Estimates, from a fitted model

Key facts about Ba4NaAuO6
• ML-estimated zero-frequency dielectric constant: 16.6
Key facts about La6MnNiW2O18
• ML-estimated zero-frequency dielectric constant: 26.6
Key facts about LiClO3 (space group P2_13)
• ML-estimated zero-frequency dielectric constant: 7.3
Key facts about LiHoSiO4 (space group Pnma)
• ML-estimated zero-frequency dielectric constant: 9.9
Key facts about Sr2Ag6PdSe6
• ML-estimated zero-frequency dielectric constant: 18.5